Surrogate-model predictions

Ta migration by the interstitial mechanism in ZrSiO4 (I41/amd) (zircon-type, charge +2) was studied in ML-HSE06, where its hopping barrier for long-range diffusion equals 0.51 eV.
A complex of one Co atom in an interstitial position and Al occupying one Si site at nearest-neighbour separation in 3C-SiC was studied in ML-HSE06, where its binding energy of the complex formed via Al_Si(-1) + Co_i(+1) → Al_Si–Co_i(0) equals 0.7 eV.
Within ML-HSE06, P on O's site next to a vacancy of O in rutile SnO2 (remark: shallow levels aren't counted) is found to have a ε(+7/+5) − E_V of 0.49 eV.
Nb_i carrying total charge +2 in LaAlO3 (rhombohedral) was studied in estimated HSE06, where its activation energy for migration equals 1.96 eV.
C on Mg's site next to interstitial O in MgO (Fm-3m) was studied in ML-predicted HSE06 (remark: shallow levels aren't counted), where its transition level above valence band (+2/0) equals 2.85 eV.
Within ML-predicted HSE06, Al on the Ti site next to Re in place of one Sr atom in antiferrodistortive SrTiO3 (remark: shallow levels aren't counted) is found to have a ε(+2/+1) − E_V of 1.85 eV.
As in place of one O atom paired with a La atom occupying a Zr site in Hf0.5Zr0.5O2 in hafnia's polar orthorhombic form, with Hf and Zr in alternate (001) planes was studied in ML-estimated HSE06 (remark: shallow levels aren't counted), where its charge transition level (+2/0) below the conduction band minimum equals 3.23 eV.
A single C interstitial and Cl occupying one O site on neighbouring sites in bixbyite In2O3 was studied in ML-predicted HSE06 (remark: shallow levels aren't counted), where its +3/+1 level, VBM-referenced equals 2 eV.
C on Ga's site next to Ca on Ga's site in wurtzite GaN was studied in ML-estimated HSE06 (remark: shallow levels aren't counted), where its +1/0 ionization level above the VBM equals 0.83 eV.
Within surrogate HSE06, Zr_Zn + V_Zn complex, q = 0 in zinc-blende ZnTe is found to have an energy barrier for diffusion (excluding formation) of 1.57 eV.
Interstitial Sn, q = 0 in Si2N2O (orthorhombic) was studied in ML-predicted HSE06, where its kinetic barrier to long-range diffusion equals 0.82 eV.
Within ML-predicted HSE06, the 1NN complex of the Fe_W substitutional defect with substitutional C on the S site in 2H-WS2 (P63/mmc) is found to have a binding energy (positive if they attract) (C_S(0) + Fe_W(-2) → C_S–Fe_W(-2)) of 0.13 eV.